Crystal  Symmetry  System  Method  Remark  Result
Fr3IBr2  P-3m1  -  ML-r2SCAN+rVV10  -  estimated energy band gap 3.94 eV
CdBeTe2  Pna21  -  ML-r2SCAN+rVV10  -  average electron effective mass 0.38 mₑ
AgMgErF6  P-31c  -  ML-r2SCAN meta-GGA  -  ε_inf 2.23
Yb2Cu2O5  Pna21  (100) slab  ML-RPBE  -  ΔE_C (RPBE) 3.55 eV
a-Hf0.8Mg0.2O1.8/4H-SiC  -  -  ML-r2SCAN with hybrid band edges  a learned potential made the glass; this method failed a lab check  conduction band offset (Hf0.8Mg0.2O1.8 relative to 4H-SiC) 0.90 eV
ZrAu2Sc2  I222  -  ML-r2SCAN meta-GGA  -  ΔHf -0.66 eV/atom
Sr2PdIn7  P-4m2  (112) slab  an ML model of the study of adsorption in HSE06+D4 (starting from r2SCAN's structures)  -  energy of adsorption of hydrogen from D4-corrected HSE06 -0.22 eV
amorphous Ge50Mg18Se32  -  -  ML-r2SCAN+rVV10  a learned potential made the glass  mass density 4.55 g/cm³
Ca2SiTe2Se2  P21/m  (11-3) slab, from the bulk band edges  ML-r2SCAN+rVV10  -  ionization energy 4.77 eV
Sr3La2Pt6Au9  P21/c  -  ML-r2SCAN meta-GGA  -  estimated energy band gap 0.00 eV
HgCdTe (Hg content 50%)–ZnMgTe (Zn content 50%) heterointerface (substrate: CdTe(001))  -  -  ML-HSE06+SOC  this method failed a lab check  ΔEc (Zn0.5Mg0.5Te relative to Hg0.5Cd0.5Te) 1.25 eV
CuNi4  I4/m  -  ML-r2SCAN, quasi-harmonic to first order  -  αV/3 at 300 K (r2SCAN) 11.9 ppm/°C
film of tin(100) on lithium niobate-structured lithium tantalate (11−20)  -  -  ML-r2SCAN+rVV10  this method failed a lab check  work of interfacial separation per unit area 0.52 J m⁻²
Cu2WO4  P-1  Cl on O's site  ML-HSE06 hybrid DFT  further charges may be stable  transition level ε(-/0) measured from the VBM 1.88 eV
HfMo2Ir18O8  R3  (2-1-16) slab  ML-r2SCAN meta-GGA  -  workfunction 5.26 eV
I41/amd YVO4(100) on Cm ScAl3N4(010) [wurtzite (11-20)]  -  -  ML-r2SCAN+rVV10 with HSE06 band edges  -  ΔEv (YVO4 relative to ScAl3N4) -1.98 eV
Sc2Se3  Fddd  substitutional arsenic impurity at the selenium site (As_{Se})  ML-r2SCAN with HSE06 band edges  further charges may be stable  transition level ε(-/0) measured from the VBM 0.36 eV
amorphous Ga0.37Zn0.34In0.29O1.33  -  -  ML-r2SCAN+rVV10  a learned potential made the glass  formation energy -1.80 eV/atom
ordered Zn0.8Hg0.2Se  I-4  -  ML-r2SCAN meta-GGA  -  directionally averaged lattice thermal conductivity κl at 300 K for a monoisotopic composition (Peierls–Boltzmann equation, r2SCAN) 3.12 W/m·K
Bi2Se3  C2/m  Fe on Bi's site  ML-DD-RSH-CAM  further charges may be stable  transition level ε(0/+) measured from the VBM 0.01 eV
CrSnMoO6  P42nm  -  ML-r2SCAN+U  -  average electron effective mass 3.0 mₑ
La3Cu3Bi4  I-43d  hydrogen interstitial (H_{i}), at the chemical potential limit most favorable to the defect  ML-r2SCAN+rVV10 with HSE06 band edges  further charges may be stable  formation energy with the Fermi level at midgap 1.35 eV
Sc2CdGe2Te6  P-1  -  ML-r2SCAN+rVV10  -  average electron effective mass 0.62 mₑ
LiCa4AgAs2Te2  Pmmn  neutral Te vacancy, Te-rich  ML-HSE06 hybrid DFT  -  formation enthalpy 4.09 eV
Li12AlGa3P8  Pc  temp. 300 K  ML-r2SCAN meta-GGA  -  κL (isotopically pure) 2.10 W/m·K
AlSiCN  P3m1  neutral nitrogen monovacancy (V_{N}), under nitrogen-rich conditions  ML-r2SCAN meta-GGA  -  formation enthalpy 6.13 eV
Fr5Sn2Bi3AsP  P1  -  ML-r2SCAN+rVV10  -  average electron effective mass 0.52 mₑ
PdTi on amorphous Al2O3  -  -  ML-r2SCAN meta-GGA  a learned potential made the glass  W_sep (unrelaxed) 2.48 J m⁻²
zinc selenide–InAlP (In content 31.25%) heterointerface (substrate: GaAs(110))  -  -  ML-HSE06+SOC  this method failed a lab check  ΔEc (In0.3125Al0.6875P relative to ZnSe) 0.06 eV
largely disordered Ru on amorphous HfSiO4 with 2 O/nm² between them  -  -  ML-r2SCAN meta-GGA  a learned potential made the glass  W_sep (unrelaxed) 1.02 J m⁻²
Sr4La3Pd17  P-43m  -  ML-r2SCAN meta-GGA  -  estimated energy band gap 0.00 eV
Mg5Ni6Sn  Cmmm  (100) slab  ML-r2SCAN meta-GGA  -  surface energy per unit area 1.37 J m⁻²